Machine-learning estimates (not simulated directly)

At the ML-r2SCAN+rVV10 level, Fr8Cs6RbNaBr16 in Cm shows a hole effective mass m_h* of 6 m0.